Machine-learning estimates, not calculations

| compound | method | remark | result |
|---|---|---|---|
| SrZrO3(101) (Pnma) on a RbH(100) (Fm-3m) substrate | ML-r2SCAN+rVV10 | - | work of interfacial separation 1.58 J/m² |
| BaPbO3(001) (Imma) on a BN(110) (F-43m) substrate | ML-r2SCAN+rVV10 | - | work of interfacial separation 2.41 J/m² |
| LaSn3(110) (Pm-3m) on a Mo5Si3(110) (I4/mcm) substrate | ML-r2SCAN+rVV10 | - | work of interfacial separation 2.64 J/m² |
| Ta2N(10-10) (P-31m) on a Gd3GaO6(110) (Cmc2_1) substrate | ML-r2SCAN+rVV10 | this method failed a lab check: work of separation | work of interfacial separation 2.27 J/m² |
| SrHCl(001) (P4/nmm) on a SrZrO3(100) (Pm-3m) substrate | ML-r2SCAN+rVV10 | - | work of interfacial separation 0.77 J/m² |
| RbDyO2(10-14) (R-3m) on a SiO2(110) (I-42d) substrate | ML-r2SCAN+rVV10 | - | work of interfacial separation 2.11 J/m² |
| Rh(001) on NiSi(111) (MnP structure) | ML-r2SCAN+rVV10 | this method has passed no lab check, and failed one on pairs that react | work of separation (WoS) 4.57 J/m² |
| TbHg(100) (Pm-3m) on a Cs2ZrCl6(100) (Fm-3m) substrate | ML-r2SCAN+rVV10 | this method failed a lab check: work of separation | work of interfacial separation 0.48 J/m² |